formula & method & remark & result \\
\hline
Zn0.625Cd0.375Se/In0.0625Al0.9375As0.5625P0.4375 on AlAs(001) & ML-HSE06 + SOC & this method failed a lab check & valence band offset ΔEv (positive if lower in In0.0625Al0.9375As0.5625P0.4375) -0.21 eV \\
Hg0.3125Zn0.6875Se0.375Te0.625/Zn0.375Mg0.625Te on CdTe(001) & ML-HSE06 + SOC & this method failed a lab check & valence band offset ΔEv (positive if lower in Zn0.375Mg0.625Te) 0.56 eV \\
AlGaP (Al fraction 0.1875)/AlGaAs (Al fraction 0.9375) on a (110) Al0.9375Ga0.0625As substrate & ML-HSE06 + SOC & this method failed a lab check & valence band offset ΔEv (positive if lower in Al0.9375Ga0.0625As) 0.12 eV \\
In0.6875Al0.3125As0.75P0.25/InGaAs (In fraction 0.875) on a (001) InP substrate & ML-HSE06 + SOC & this method failed a lab check & valence band offset ΔEv (positive if lower in In0.875Ga0.125As) -0.34 eV \\
In0.5Ga0.5As0.75Sb0.25/InAlP (In fraction 0.875) on a (001) In0.5625Ga0.4375As substrate & ML-HSE06 + SOC & this method failed a lab check & valence band offset ΔEv (positive if lower in In0.875Al0.125P) 0.77 eV \\
In0.0625Al0.9375As0.4375P0.5625/In0.0625Al0.9375As0.5625Sb0.4375 on GaAs(001) & ML-HSE06 + SOC & this method failed a lab check & valence band offset ΔEv (positive if lower in In0.0625Al0.9375As0.5625Sb0.4375) -0.98 eV \\
HgCdSe (Hg fraction 0.375)/Al0.375Ga0.625As0.9375P0.0625 on a (001) GaAs0.8125P0.1875 substrate & ML-HSE06 + SOC & this method failed a lab check & valence band offset ΔEv (positive if lower in Al0.375Ga0.625As0.9375P0.0625) -0.05 eV \\
MgSe/AlGaAs (Al fraction 0.25) on a (001) GaAs substrate & ML-HSE06 + SOC & this method failed a lab check & valence band offset ΔEv (positive if lower in Al0.25Ga0.75As) -1.69 eV \\
Al0.0625Ga0.9375N/ZnO on AlN(0001) & ML-HSE06 + SOC & this method failed a lab check & valence band offset ΔEv (positive if lower in ZnO) -0.16 eV \\
ZnSe/InGaAs (In fraction 0.3125) on a (001) InP substrate & ML-HSE06 + SOC & this method failed a lab check & valence band offset ΔEv (positive if lower in In0.3125Ga0.6875As) -0.79 eV \\
Si0.46875Ge0.46875Sn0.0625/Hg0.0625Zn0.75Cd0.1875S0.25Se0.75 on Ge(110) & ML-HSE06 + SOC & this method failed a lab check & valence band offset ΔEv (positive if lower in Hg0.0625Zn0.75Cd0.1875S0.25Se0.75) 1.25 eV \\
InP/Al0.6875Ga0.3125As0.75Sb0.25 on a (001) InP substrate & ML-HSE06 + SOC & this method failed a lab check & valence band offset ΔEv (positive if lower in Al0.6875Ga0.3125As0.75Sb0.25) -0.44 eV \\
MgS/SiSn (Sn fraction 0.09375) on a (001) Si0.375Ge0.625 substrate & ML-HSE06 + SOC & this method failed a lab check & valence band offset ΔEv (positive if lower in Si0.90625Sn0.09375) -2.27 eV \\
GaAs0.0625Sb0.9375/In0.0625Ga0.9375As0.6875Sb0.3125 on GaAs(001) & ML-HSE06 + SOC & this method failed a lab check & valence band offset ΔEv (positive if lower in In0.0625Ga0.9375As0.6875Sb0.3125) 0.59 eV \\
InAs/GaPSb (Sb fraction 0.875) on a (001) Al0.4375Ga0.5625As substrate & ML-HSE06 + SOC & this method failed a lab check & valence band offset ΔEv (positive if lower in GaP0.125Sb0.875) -0.61 eV \\
In0.4375Ga0.5625Sb/Al0.1875Ga0.8125Sb on InAs(001) & ML-HSE06 + SOC & this method failed a lab check & valence band offset ΔEv (positive if lower in Al0.1875Ga0.8125Sb) 0.23 eV \\